Values estimated by a neural network for materials that may not exist (not calculations).

Ag9RhCl2O3F9(01-12) (#146); ML-RPBE; RPBE ΔE_ads(*O): 2.95 eV
PdAu3(111) (#221); ML-r²SCAN; adsorption energy E_ads of F at the r2SCAN level: 0.69 eV
W7Sb(100) (#229); ML-RPBE; RPBE ΔE_ads(*N): -1.68 eV
Tc7MoOs8C2N2 (P3m1), (01-13) surface; an ML model of the study of adsorption in HSE06 (starting from r2SCAN's structures); ΔE_Cl* (HSE06): -1.80 eV
ScCo2In(012) (#51); ML-RPBE; RPBE ΔE_ads(*N): -1.02 eV
PaNi5(20-21) (#191); ML-r²SCAN; adsorption energy E_ads of H at the r2SCAN level: -0.95 eV
CuInSnSe4 (Imma), (011) surface; an ML model of the study of adsorption in HSE06+D4 (starting from r2SCAN's structures); energy of adsorption of oxygen from D4-corrected HSE06: 1.79 eV
FeRh3(111) (#221); ML-RPBE; adsorption energy of OH calculated with the RPBE functional: 0.18 eV
TiNbZn7InMo (P1), (001) surface; ML-RPBE; RPBE ΔE_ads(*C): 2.10 eV
MgRu3Ag2(110) (#65); ML-r²SCAN; adsorption energy E_ads of O at the r2SCAN level: -0.48 eV
Y4Si3S12(102) (#14); an ML model of the study of adsorption in HSE06 (starting from r2SCAN+rVV10's structures); ΔE_O* (HSE06): 0.90 eV
Ba2SrSn2(101) (#127); ML-r²SCAN; r2SCAN-calculated adsorption energy E_ads for NH3: -0.82 eV
InVO3 (C2), (22-1) surface; ML-RPBE; RPBE ΔE_ads(*N): 0.65 eV
Mg4InSn3(016) (#47); ML-RPBE; RPBE ΔE_ads(*H): 0.13 eV
La2Pd2In(201) (#127); ML-RPBE; RPBE ΔE_ads(*C): 3.05 eV
Hf7Nb6(001) (#139); ML-RPBE; RPBE ΔE_ads(*H): -0.77 eV
Ba2GaAsP4(100) (#82); ML-r²SCAN; adsorption energy E_ads of S at the r2SCAN level: -1.50 eV
Cd2ZnSe3(010) (#9); an ML model of the study of adsorption in HSE06+D4 (starting from r2SCAN's structures); energy of adsorption of hydrogen from D4-corrected HSE06: 1.42 eV
CoIr5Au3(0001) (#166); an ML model of the study of adsorption in HSE06+D4 (starting from r2SCAN's structures); ΔE_ads(CO) at the HSE06-D4 level: -0.69 eV
NiZnO2 (R-3m), (12-32) surface; an ML model of the study of adsorption in HSE06 (starting from r2SCAN's structures); ΔE_O* (HSE06): 3.19 eV
ZnPdAs(210) (#62); ML-RPBE; RPBE ΔE_ads(*H): 0.09 eV
BaHfAg4 (Cmmm), (010) surface; ML-RPBE; RPBE ΔE_ads(*H): -0.09 eV
Hf2TiC3(110) (#139); ML-r²SCAN; adsorption energy E_ads of O at the r2SCAN level: -0.26 eV
La2V2N3(201) (#12); an ML model of the study of adsorption in HSE06 (starting from r2SCAN+rVV10's structures); energy of adsorption of CO from the Heyd–Scuseria–Ernzerhof (HSE06) functional: -2.24 eV